Estimates for ideal, clean interfaces

the RuAl (110)/CdF2 (111) interface was studied in ML-estimated r2SCAN+rVV10 (remark: this method failed a lab check: a work of adhesion's change between two substrates), where its interfacial work of separation equals 1.1 J/m².
Within ML-estimated r2SCAN+rVV10, Ag (111) grown on SrBi2O4 (100) (remark: this method failed a lab check: work of separation) is found to have an interfacial work of separation of 0.6 J/m².
the Pt (001)/Sn-ended Ti2SnC (0001) interface was studied in ML-estimated r2SCAN+rVV10 (remark: this method has passed no lab check, and failed one on pairs that react), where its interfacial work of separation equals 4 J/m².
Within ML-estimated r2SCAN+rVV10, InS (101) grown on AgAlSe2 (103) is found to have an interfacial work of separation of 0.4 J/m².
Within ML-estimated r2SCAN+rVV10, Pm-3m YbIn(111) on P63/mmc Re(10-11) is found to have an interfacial work of separation of 3 J/m².
Within ML-estimated r2SCAN+rVV10, R-3m RbLuS2(0001) on R-3m NaInS2(10-11) is found to have an interfacial work of separation of 0.9 J/m².
Ni3S2 (01-12) grown on AcH2 (111) was studied in ML-estimated r2SCAN+rVV10, where its interfacial work of separation equals 2.1 J/m².
NdCd (110) grown on ErMg (100) was studied in ML-estimated r2SCAN+rVV10, where its interfacial work of separation equals 2 J/m².
LaMg2 (110) grown on LaNi2 (100) was studied in ML-estimated r2SCAN+rVV10, where its interfacial work of separation equals 2.4 J/m².
Within ML-estimated r2SCAN+rVV10, the Zn (0001)/B-ended NbB2 (0001) interface (remark: this method has passed no lab check, and failed one on pairs that react) is found to have an interfacial work of separation of 1.8 J/m².
VRh3 (100) grown on Cr3C (011) was studied in ML-estimated r2SCAN+rVV10, where its interfacial work of separation equals 5.4 J/m².
Pt (111) grown on CdSnAs2 (110) was studied in ML-estimated r2SCAN+rVV10 (remark: this method failed a lab check: work of separation), where its interfacial work of separation equals 2.6 J/m².